compound & method & remark & work per unit area to separate the interface without relaxation [J/m^2] \\
\hline
Pt3Ni on amorphous ZrO2 with 2 O/nm² between them & ML-r²SCAN & a learned potential made the glass & 2.10 \\
interface between Re$_3$Hf and amorphous SiO$_2$ & ML-r²SCAN & a learned potential made the glass & 2.36 \\
interface between largely disordered HfNi and amorphous Al$_2$O$_3$ & ML-r²SCAN & a learned potential made the glass & 4.07 \\
interface between largely disordered Zr$_3$Ni and amorphous ZrO$_2$, interfacial oxygen 2 nm⁻² & ML-r²SCAN & a learned potential made the glass & 4.26 \\
crystalline Ag3Nb on amorphous ZrO2 with 4.5 O/nm² between them & ML-r²SCAN & a learned potential made the glass & 3.24 \\
interface between crystalline Ta$_3$BaN$_4$ and amorphous ZrO$_2$, interfacial oxygen 4.5 nm⁻² & ML-r²SCAN & a learned potential made the glass & 3.87 \\
Ir3Tc on amorphous ZrO2 with 2 O/nm² between them & ML-r²SCAN & a learned potential made the glass & 2.38 \\
interface between Re$_3$Mo and amorphous SiO$_2$ & ML-r²SCAN & a learned potential made the glass & 1.69 \\
interface between Be$_3$Ti and amorphous HfO$_2$, interfacial oxygen 2 nm⁻² & ML-r²SCAN & a learned potential made the glass & 3.63 \\
W3Au on amorphous Al2O3 with 4.5 O/nm² between them & ML-r²SCAN & a learned potential made the glass & 2.10 \\
interface between crystalline MoVN$_2$ and amorphous ZrO$_2$, interfacial oxygen 7 nm⁻² & ML-r²SCAN & a learned potential made the glass & 3.66 \\
crystalline Ta3W on amorphous Al2O3 & ML-r²SCAN & a learned potential made the glass & 3.23 \\